Estimated by a model fitted to DFT

At the ML-r²SCAN+rVV10 level, PtSe2(0001)/MnF2(110) (remark: this method failed a lab check: work of separation) shows an interface separation energy of 0.31 J/m². At the ML-r²SCAN+rVV10 level, Ti3B4(001)/FeSi(110) (remark: this method failed a lab check: work of separation) shows an interface separation energy of 4.02 J/m². According to ML-r²SCAN+rVV10, Pm-3m TiRu(100) on Fddd RuAl2(001) (remark: this method failed a lab check: work of separation) has an interface separation energy of 3.9 J/m². At the ML-r²SCAN+rVV10 level, Y4C5(100)/hexagonal Co(10-10) shows an interface separation energy of 2.29 J/m². At the ML-r²SCAN+rVV10 level, PtIn2(111)/Sc5Ge3(0001) shows an interface separation energy of 2.69 J/m². At the ML-r²SCAN+rVV10 level, YAg(111)/BiTi8O7(010) shows an interface separation energy of 1.85 J/m². At the ML-r²SCAN+rVV10 level, Bi(01-12)/ZrTe(11-20) shows an interface separation energy of 1.18 J/m². According to ML-r²SCAN+rVV10, WC(10-10)/HfSe2(0001) (remark: this method failed a lab check: work of separation) has an interface separation energy of 0.4 J/m². At the ML-r²SCAN+rVV10 level, the Co(0001)–TaB(111) (CrB type) interface (remark: this method has passed no lab check, and failed one on pairs that react) shows a work of interfacial separation per unit area of 4.55 J/m². According to ML-r²SCAN+rVV10, Hf5Al3N(10-11)/Nb3B4(101) has an interface separation energy of 4.46 J/m². According to ML-r²SCAN+rVV10, MgB9N(0001)/Be2C(111) has an interface separation energy of 0.78 J/m². According to ML-r²SCAN+rVV10, AgI(110)/Sm2O2Te(102) has an interface separation energy of 0.47 J/m². At the ML-r²SCAN+rVV10 level, Cmcm ZrSi2(010) on Fdd2 Ag2O3(010) (remark: this method failed a lab check: work of separation) shows an interface separation energy of 9.94 J/m². According to ML-r²SCAN+rVV10, YP(100)/TiIr3(110) has an interface separation energy of 3.26 J/m². At the ML-r²SCAN+rVV10 level, CuS(0001)/Rb2CaH4(001) (remark: this method failed a lab check: work of separation) shows an interface separation energy of 0.75 J/m². At the ML-r²SCAN+rVV10 level, Fm-3m LuS(100) on Fm-3m LaMg3(111) shows an interface separation energy of 1.28 J/m².